Surrogate-model predictions

crystal; functional; work of separation [J/m2]
Immm V3B4(110) on I4/mcm Co2B(101); surrogate r²SCAN+rVV10; 4.3
AlTi4N3(0001) [P63/mmc] on a PtSi(100) [Pnma] substrate; surrogate r²SCAN+rVV10; 4.45